Estimates, from a fitted model

Columns: ML-estimated Debye characteristic temperature [K]; ML-estimated ΔH_f [eV atom⁻¹]; ML-estimated average atomic volume [Å³]; ML-estimated bulk modulus B [gigapascals]
CaGeN2 = 515 -0.8 13.2 126
Yb₀.₅Sc₀.₅ = 170 -0.03 32 28.6
Na₀.₂₈₈Tl₀.₀₁₂TaS₂ = 232 -1.2 19.7 66
TaOS = 287 -2.0 15.7 89
SrFeS2 = 285 -1.5 22 56
Ba2Cu2Zn(SiO)2 = 323 -1.2 18.2 77
Tl2Bi = 92.2 -0.03 30 37.5
Ti₁.₇Ni₂Sn₁.₃ = 350 -0.50 15.3 143